Surrogate-model predictions

Calculations on AgMg(110) in contact with Sr-terminated SrSnO₃(010) (orthorhombic perovskite type) with ML-predicted r2SCAN+rVV10 (remark: this method failed a lab check: a work of adhesion's change between two substrates) yield a work of separation of 1 J/m².
Calculations on a film of MoB₂(011̄2) on Ti₂InN(0001) with ML-predicted r2SCAN+rVV10 yield a work of separation of 4.4 J/m².
Calculations on a film of PbS(100) on SrHfO₃(010) with ML-predicted r2SCAN+rVV10 yield a work of separation of 1.4 J/m².
With ML-predicted r2SCAN+rVV10, we obtain for a film of Mg₂Sn(110) on SnO₂(100) a work of separation of 1.9 J/m².
Calculations on a film of Pt(100) on RuB₂(110) with ML-predicted r2SCAN+rVV10 yield a work of separation of 4.8 J/m².
With ML-predicted r2SCAN+rVV10, we obtain for a film of ZnIn₂Se₄(100) on ZnGeAs₂(100) a work of separation of 1.4 J/m².
With ML-predicted r2SCAN+rVV10, we obtain for P4/nmm WO3(001) on Fm-3m Rb2TeCl6(100) a work of separation of 0.2 J/m².
With ML-predicted r2SCAN+rVV10, we obtain for a film of SrCaSn(100) on LiZnN(110) a work of separation of 1.2 J/m².
Calculations on a film of ThN(100) on Lu(0001) with ML-predicted r2SCAN+rVV10 yield a work of separation of 2.2 J/m².
With ML-predicted r2SCAN+rVV10, we obtain for a film of Nb₄O₅(100) on cubic La(100) a work of separation of 3.2 J/m².
Calculations on Pnma PdGe(111) on P-3m1 TiTe2(0001) with ML-predicted r2SCAN+rVV10 yield a work of separation of 1 J/m².
With ML-predicted r2SCAN+rVV10, we obtain for a film of Cu₃Au(100) on HgIn(101̄4) a work of separation of 2.2 J/m².